Estimates, from a fitted model

For each compound: ML-estimated resistivity [μΩ cm]; ML-estimated volume per atom [Å³]; ML-estimated linear coefficient of thermal expansion [×10⁻⁶ K⁻¹]; ML-estimated thermal conductivity [W/(m K)]; ML-estimated formation energy [eV per atom]
Ni5Br2O = 48.9, 15.7, 18.6, 12.3, -0.46
NiPrSi2 = 36.1, 17.3, 11.4, 24.4, -0.82
Pr(Ga3Rh)4 = 107, 16.8, 12.8, 8.5, -0.56
Pb2Zr4O = 160, 20, 10.5, 4.53, -1.14
NbMn = 28.7, 14.4, 8.5, 42.5, -0.14
SmBPdIr3 = 54, 15.3, 7.8, 16.0, -0.60
BaCa = 26.5, 53, 20.5, 29.7, -0.05
CoGa4Gd = 35.7, 17.1, 14.1, 22.8, -0.51
Co2GeN = 94, 10.7, 12.0, 9.7, -0.11
Cr2MnTe4 = 672, 25, 12.1, 1.63, -0.43
Cr2Rh15S15 = 282, 15.4, 9.2, 3.63, -0.49
Nd0.75Ho0.25B12 = 15.3, 8.3, 5.4, 64, -0.30
AlSi2 = 16.5, 17.4, 10.6, 55, 0.03
Sr0.7Eu0.3Rh2As2 = 97, 19.1, 13.2, 9.5, -0.82
Ga6ErCu6 = 24.5, 14.6, 16.1, 31.5, -0.27
FeYPO = 389, 14.8, 12.2, 5.2, -2.13